Machine-learning estimates, not calculations

Compound	Method	Remark	Interfacial work of separation [J/m2]
film of Re(0001) on RhF3(01-12)	ML-estimated r2SCAN+rVV10	this method failed a lab check: work of separation	2.13
film of TaAs2(20-1) on LaRh(010)	ML-estimated r2SCAN+rVV10	-	2.15
Pm-3m NiAl(110) on P4132 Ta3Al2C(110)	ML-estimated r2SCAN+rVV10	-	3.55
film of HoTe(100) on Ag(100)	ML-estimated r2SCAN+rVV10	-	1.35
Ga(010) on O-ended PdCoO2(0001) (delafossite structure)	ML-estimated r2SCAN+rVV10	this method has passed no lab check, and failed one on pairs that react	3.21
film of Co2FeAl(111) on Pd2Ge(10-10)	ML-estimated r2SCAN+rVV10	-	3.77
film of NiO(100) on CsH(110)	ML-estimated r2SCAN+rVV10	-	0.51
Immm RbO(001) on F-43m TiNiSn(110)	ML-estimated r2SCAN+rVV10	-	0.52
film of PdTe(0001) on Bi2Se3(0001)	ML-estimated r2SCAN+rVV10	this method failed a lab check: work of separation	0.83
film of KAuO2(010) on YCuO2(11-20)	ML-estimated r2SCAN+rVV10	-	0.8
NiAl(110)/N-terminated Ti3AlN(111) interface	ML-estimated r2SCAN+rVV10	this method has passed no lab check, and failed one on pairs that react	2.76
film of TaP(101) on SrIn2O4(001)	ML-estimated r2SCAN+rVV10	this method failed a lab check: work of separation	1.53